Estimates for ideal, clean interfaces

crystal, theory, remark, ideal work of separation [J/m²]
monoclinic titanium monoxide (20-1)/hexagonal Nb3S4(10-10), ML-predicted r2SCAN+rVV10, -, 1.5
TiAl-ended Ti3AlC(111) (antiperovskite structure) with a platinum(111) overlayer, ML-predicted r2SCAN+rVV10, "this method has passed no lab check, and failed one on pairs that react", 5.9
trigonal titanium ditelluride (0001)/tetragonal molybdenum disilicide (001), ML-predicted r2SCAN+rVV10, -, 0.8
cubic cobalt monosilicide (100)/cubic magnesium selenide (100), ML-predicted r2SCAN+rVV10, this method failed a lab check: work of separation, 0.9
Ce(111) on SiO2(001) (α-cristobalite structure), ML-predicted r2SCAN+rVV10, this method failed a lab check: a work of adhesion's change between two substrates, 2.8
I4/mcm Ta2B(001) on P4/mmm SrNb4O6(001), ML-predicted r2SCAN+rVV10, -, 3.2
R-3m PtCoO2(01-12) on Pbcn V2C(010), ML-predicted r2SCAN+rVV10, -, 3.7
cubic gold(111)/hexagonal chromium aluminum carbide (0001), ML-predicted r2SCAN+rVV10, -, 3.8
cubic PtAl(100)/tetragonal Ag2BaGeS4(001), ML-predicted r2SCAN+rVV10, this method failed a lab check: work of separation, 1.1
hexagonal niobium nitride (10-10)/cubic potassium telluride (111), ML-predicted r2SCAN+rVV10, this method failed a lab check: work of separation, 0.4
rhombohedral PtCoO2(0001)/orthorhombic zinc monoarsenide (001), ML-predicted r2SCAN+rVV10, this method failed a lab check: work of separation, 3.6
Cmmm Ta5B6(010) on Pnma HfSi(001), ML-predicted r2SCAN+rVV10, -, 3.8
hexagonal LaCu2(0001)/hexagonal tantalum digermanide (10-11), ML-predicted r2SCAN+rVV10, -, 2.7
rhombohedral strontium cyanamide (01-12)/rhombohedral bismuth selenide (0001), ML-predicted r2SCAN+rVV10, -, 0.3
P63/mmc MnBi(10-10) on Cc Cu2GeS3(010), ML-predicted r2SCAN+rVV10, this method failed a lab check: work of separation, 0.9
strontium molybdate(IV) (110) (cubic perovskite structure) with a lead(001) overlayer, ML-predicted r2SCAN+rVV10, "this method has passed no lab check, and failed one on pairs that react", 0.7
orthorhombic copper diselenide (010)/orthorhombic dinickel silicide (100), ML-predicted r2SCAN+rVV10, -, 2.1
hexagonal Y5Ge3(0001)/hexagonal CaAgAs(10-10), ML-predicted r2SCAN+rVV10, this method failed a lab check: work of separation, 2.2
orthorhombic yttrium monosilicide (010)/orthorhombic dicobalt silicide (101), ML-predicted r2SCAN+rVV10, -, 3.4
cubic niobium-tin(100)/cubic tantalum(110), ML-predicted r2SCAN+rVV10, -, 4.2
Sc-ended scandium diboride (0001) (aluminium diboride structure) with an iridium(001) overlayer, ML-predicted r2SCAN+rVV10, "this method has passed no lab check, and failed one on pairs that react", 6
rhombohedral indium monoselenide (0001)/tetragonal hafnium oxide (101), ML-predicted r2SCAN+rVV10, -, 0.3
orthorhombic tungsten ditelluride (001)/cubic aluminum phosphide (110), ML-predicted r2SCAN+rVV10, this method failed a lab check: work of separation, 0.2
hexagonal vanadium aluminum carbide (0001)/cubic YNi2(110), ML-predicted r2SCAN+rVV10, -, 4.5
trigonal Ni2In3(10-10)/trigonal Ti3O(0001), ML-predicted r2SCAN+rVV10, -, 3.8
zirconium monosilicide (111) (FeB structure) with a calcium(001) overlayer, ML-predicted r2SCAN+rVV10, "this method has passed no lab check, and failed one on pairs that react", 1.8
Sc(0001) on TiO2(001) (brookite structure), ML-predicted r2SCAN+rVV10, this method failed a lab check: a work of adhesion's change between two substrates, 2.9
cubic YPd3(110)/trigonal germanium dioxide (10-10), ML-predicted r2SCAN+rVV10, this method failed a lab check: work of separation, 3.3
hexagonal molybdenum mononitride (10-10)/hexagonal thallium(10-10), ML-predicted r2SCAN+rVV10, -, 1.4
P6/mmm YSi2(11-20) on Fm-3m PbF2(111), ML-predicted r2SCAN+rVV10, this method failed a lab check: work of separation, 1
hexagonal Zr2InN(0001)/trigonal Ba5Ta4O15(0001), ML-predicted r2SCAN+rVV10, this method failed a lab check: work of separation, 0.8
orthorhombic platinum monogermanide (011)/orthorhombic Y4C5(100), ML-predicted r2SCAN+rVV10, -, 2.2